Calculated results with some random noise added

monoclinic HfO<sub>2</sub>, complex formed by La replacing Hf and a Cu interstitial defect; approximate HSE06; pair binding energy (> 0 is attractive) for La<sub>Hf</sub><sup>-1</sup> + Cu<sub>i</sub><sup>-1</sup> → (La<sub>Hf</sub>-Cu<sub>i</sub>)<sup>-2</sup>: -0.16 eV
4H-SiC (P6<sub>3</sub>mc, #186), complex formed by Be replacing Si and vanadium replacing Si; approximate HSE06; double acceptor level (-2/-1) above E<sub>v</sub>: 1.57 eV